Machine-learning estimates, not calculations

Within surrogate r2SCAN+rVV10, Cu3Au(111) deposited on barium oxide (110) (remark: this method failed a lab check: a work of adhesion's change between two substrates) is found to have a separation work of 1.1 J/m^2.

P63/mmc Os(0001) on C2/c SrGa4O7(100) was studied in surrogate r2SCAN+rVV10 (remark: this method failed a lab check: work of separation), where its ideal work of separation (W_sep) equals 2.8 J/m^2.

Within surrogate r2SCAN+rVV10, H-phase Ti2AlN(0001)/orthorhombic magnesium tetraboride (100) (remark: this method failed a lab check: work of separation) is found to have an ideal work of separation (W_sep) of 3.6 J/m^2.

tetragonal titanium aluminide (101)/cubic Co2MnSi(110) was studied in surrogate r2SCAN+rVV10, where its ideal work of separation (W_sep) equals 4.1 J/m^2.

Within surrogate r2SCAN+rVV10, cubic YPd3(100)/palmierite-type strontium orthovanadate (0001) (remark: this method failed a lab check: work of separation) is found to have an ideal work of separation (W_sep) of 1.1 J/m^2.

Within surrogate r2SCAN+rVV10, tetragonal niobium arsenide (001)/monoclinic HZO(001) [ferroelectric hafnia (100)] (remark: this method failed a lab check: work of separation) is found to have an ideal work of separation (W_sep) of 2.5 J/m^2.

Within surrogate r2SCAN+rVV10, cubic barium oxide (100)/tetragonal strontium orthotitanate (110) is found to have an ideal work of separation (W_sep) of 0.6 J/m^2.

tetragonal Mo3B2(110)/hexagonal PtSn(10-10) was studied in surrogate r2SCAN+rVV10, where its ideal work of separation (W_sep) equals 3 J/m^2.

Within surrogate r2SCAN+rVV10, A15 Nb3Au(110)/orthorhombic V3B4(001) is found to have an ideal work of separation (W_sep) of 5.2 J/m^2.

cubic dititanium carbide (100)/orthorhombic tetraindium tritelluride (010) was studied in surrogate r2SCAN+rVV10 (remark: this method failed a lab check: work of separation), where its ideal work of separation (W_sep) equals 1.4 J/m^2.

Within surrogate r2SCAN+rVV10, cubic SrHg(110)/tetragonal Sr2ZnN2(001) (remark: this method failed a lab check: work of separation) is found to have an ideal work of separation (W_sep) of 0.9 J/m^2.

Within surrogate r2SCAN+rVV10, hexagonal titanium(0001)/cubic dititanium carbide (100) is found to have an ideal work of separation (W_sep) of 3.7 J/m^2.

Within surrogate r2SCAN+rVV10, P-3m1 Ho2O2Se(01-11) on R-3 CaPtF6(12-32) is found to have an ideal work of separation (W_sep) of 0.9 J/m^2.

Fm-3m ThP(100) on I4/mcm V5Si3(100) was studied in surrogate r2SCAN+rVV10, where its ideal work of separation (W_sep) equals 2.8 J/m^2.

cubic LaRh2(110)/body-centered cubic lithium(110) was studied in surrogate r2SCAN+rVV10, where its ideal work of separation (W_sep) equals 2.1 J/m^2.

Within surrogate r2SCAN+rVV10, P63/mmc ScTe(10-10) on Fm-3m HgF2(111) (remark: this method failed a lab check: work of separation) is found to have an ideal work of separation (W_sep) of 1.9 J/m^2.

Within surrogate r2SCAN+rVV10, tetragonal yttrium tetraboride (100)/full-Heusler Co2FeAl(111) is found to have an ideal work of separation (W_sep) of 3.8 J/m^2.

Within surrogate r2SCAN+rVV10, cubic potassium chloride (110)/zinc-blende silver iodide (110) is found to have an ideal work of separation (W_sep) of 0.4 J/m^2.

Within surrogate r2SCAN+rVV10, hexagonal tantalum diboride (10-11)/hexagonal vanadium aluminum carbide (0001) is found to have an ideal work of separation (W_sep) of 4.7 J/m^2.

Within surrogate r2SCAN+rVV10, tetragonal potassium tetrafluoroaluminate (001)/cubic barium sulfide (100) is found to have an ideal work of separation (W_sep) of 0.2 J/m^2.

face-centered cubic silver(111)/trigonal Mg4Ta2O9(0001) was studied in surrogate r2SCAN+rVV10 (remark: this method failed a lab check: work of separation), where its ideal work of separation (W_sep) equals 0.8 J/m^2.

Within surrogate r2SCAN+rVV10, rhombohedral bismuth(0001)/cubic SiGe(110) (remark: this method failed a lab check: work of separation) is found to have an ideal work of separation (W_sep) of 0.8 J/m^2.

Within surrogate r2SCAN+rVV10, Pm-3m LaSn3(100) on Fd-3m MgIn2S4(100) (remark: this method failed a lab check: work of separation) is found to have an ideal work of separation (W_sep) of 1.3 J/m^2.

tetragonal Mn2Au(110)/hexagonal NbAu2(10-10) was studied in surrogate r2SCAN+rVV10, where its ideal work of separation (W_sep) equals 3.5 J/m^2.

orthorhombic germanium monosulfide (001)/orthorhombic yttrium orthoaluminate (100) was studied in surrogate r2SCAN+rVV10, where its ideal work of separation (W_sep) equals 0.6 J/m^2.

Within surrogate r2SCAN+rVV10, titanium aluminide (101) deposited on dimolybdenum boride (101) (remark: this method has passed no lab check, and failed one on pairs that react) is found to have a separation work of 4.1 J/m^2.

Within surrogate r2SCAN+rVV10, cubic calcium(100)/tetragonal strontium peroxide (001) (remark: this method failed a lab check: work of separation) is found to have an ideal work of separation (W_sep) of 6 J/m^2.

Within surrogate r2SCAN+rVV10, platinum(111) deposited on hafnium carbide (001) (remark: this method has passed no lab check, and failed one on pairs that react) is found to have a separation work of 3.6 J/m^2.

Within surrogate r2SCAN+rVV10, cubic TiW(110) [bcc (110)]/cubic thorium mononitride (111) is found to have an ideal work of separation (W_sep) of 3.4 J/m^2.

cubic germanium telluride (110)/t-HfO2(001) was studied in surrogate r2SCAN+rVV10, where its ideal work of separation (W_sep) equals 0.4 J/m^2.

Within surrogate r2SCAN+rVV10, cubic chromium nitride (100)/tetragonal strontium hydride chloride (001) is found to have an ideal work of separation (W_sep) of 0.5 J/m^2.

Within surrogate r2SCAN+rVV10, hexagonal AuSn(10-11)/L12 ThRh3(110) is found to have an ideal work of separation (W_sep) of 3.5 J/m^2.